Machine-learning estimates, not calculations

ZrSi (010) on top of BiAlO3 (11-20); ML-predicted r²SCAN+rVV10 (remark: this method failed a lab check: work of separation); work of separation 1.82 J/m²
AlTi4N3 (0001) on top of SiO2 (110) [I-42d]; ML-predicted r²SCAN+rVV10 (remark: this method failed a lab check: work of separation); work of separation 2.88 J/m²